# Values estimated by a neural network for possibly hypothetical materials (not first-principles results)

1. rhombohedral CaIn4SnS8 in R3m, No. 160: ML-r2SCAN+rVV10 ΔEf -0.89 eV/atom